Estimated by a model fitted to DFT

According to estimated r2SCAN+rVV10, a film of Co(0001) [P6_3/mmc] on LiGa(111) [Fd-3m] has a work per unit area to separate the interface into two free surfaces of 2.48 J/m2.

At the estimated r2SCAN+rVV10 level, a film of Co2FeSi(100) [Fm-3m] on RbGeI3(110) [Pm-3m] (remark: this method failed a lab check: work of separation) shows a work per unit area to separate the interface into two free surfaces of 1.31 J/m2.

According to estimated r2SCAN+rVV10, a film of MnPd(110) [P4/mmm] on BaZrO3(110) [Pm-3m] (remark: this method failed a lab check: work of separation) has a work per unit area to separate the interface into two free surfaces of 1.34 J/m2.

At the estimated r2SCAN+rVV10 level, a film of SrZn2As2(0001) [P-3m1] on Ac2O3(0001) [P-3m1] shows a work per unit area to separate the interface into two free surfaces of 1.43 J/m2.